1. AsRhO3 [P63, no. 173]: ML-r²SCAN predicted band gap 1.47 eV